BaCaPt8B2 (P6/mmm) by ML-DFT (r2SCAN) => predicted band gap 0.00 eV
Ni3ZnGa3Ge (R-3m) by ML-DFT (r2SCAN) => predicted band gap 0.00 eV